# Surrogate-model predictions for known or invented materials (not simulated directly)

## CsAg₂I₃ in No. 63
ML-r2SCAN+rVV10 shifted to the HSE06 gap results
estimated absorption edge offset above Eg: 0.089 eV

## K2Pt3ReS6 in P-3m1
ML-r2SCAN results
estimated spin-orbit-corrected direct band-gap energy: 1.11 eV